Rough figures, taken from calculations and perturbed at random

alpha-Al2O3 (R-3c), N on O's site next to Si on Al's site
functional: approximate HSE06
position of the +3/+2 level above the VBM: 1.14 eV

HfZrO4 (Pc), first-neighbour pair formed by a single Mg atom replacing Hf and the Ta_Hf substitutional defect, an ordered alloy
functional: approximate HSE06
-1/-2 charge-state transition energy above the VBM: 5.18 eV

diamond (C), sulfur on the carbon site
functional: approximate HSE06
+2/+1 level relative to the VBM: 2.35 eV

monoclinic HfO2, F_O-Sn_Hf complex
functional: approximate HSE06
(+1/-1) level measured from the valence band maximum: 4.08 eV

wurtzite AlN (P63mc), single Hf atom replacing Al adjacent to the Ga-on-Al substitution
functional: approximate HSE06
transition level above valence band (0/-1): 5.2 eV

alpha-quartz SiO2 (P3221), C occupying one O site and one Cu atom in an interstitial position on neighbouring sites
functional: approximate HSE06
remark: the host may rearrange around C_O–Cu_i(-3); C_O–Cu_i(-3) may not be converged
-1/-3 level relative to the VBM: 7.14 eV

beta-Si3N4 (P63/m), C_Si substitution
functional: approximate HSE06
ε(0/-2) above the valence band maximum: 4.57 eV

baddeleyite (ZrO2), single N atom replacing O with Ge on the Zr sublattice as its nearest neighbour
functional: approximate HSE06
remark: Ge_Zr–N_O(+5) has rearranged away from the named sites
transition level for +5/+4 relative to the VBM: 1.11 eV

beta-Ga2O3 (C2/m), nearest-neighbor pair of the Ga vacancy and In in place of one Ga atom
functional: approximate HSE06
remark: In_Ga–v_Ga can rearrange into a lower defect
transition level above valence band (-1/-2): 1.97 eV

hexagonal GaN, complex of the Ca-on-Ga substitution and the Mn-on-Ga substitution at nearest-neighbour separation
functional: approximate HSE06
+1/0 charge-state transition energy above the VBM: 1.31 eV

3C-SiC (F4̄3m), vanadium incorporated on the Si sublattice
functional: approximate HSE06
transition level above valence band (+1/0): 1.12 eV

cuprite Cu2O, Zn on Cu's site next to interstitial H
functional: approximate HSE06
transition level above valence band (+1/0): 0.52 eV

h-BN (P63/mmc), interstitial H in the first coordination shell of a single C atom replacing N
functional: approximate HSE06
remark: C_N–H_i(-2) is lower with its parts further apart
ε(0/-2) − E_V: 4.95 eV

rutile SnO2 (P42/mnm), nearest-neighbor pair of a H interstitial and a vacancy on the Sn site
functional: approximate HSE06
remark: v_Sn–H_i can rearrange into a lower defect
transition level above valence band (-2/-3): 3.13 eV

diamond-cubic Ge (Fd-3m), Ga_Ge-S_Ge pair
functional: approximate HSE06
+1/0 ionization level above the VBM: 0.62 eV

orthorhombic Si2N2O, P at a site normally held by Si as a nearest neighbour of one H atom in an interstitial position
functional: approximate HSE06
0/-2 level relative to the VBM: 4.84 eV

silicon, bismuth atom occupying a silicon site
functional: approximate HSE06
ε(+1/0) referenced to the valence band edge: 1.39 eV

bixbyite Sc2O3, vacancy on the O site
functional: approximate HSE06
thermodynamic +2/+1 level above the valence band: 3.85 eV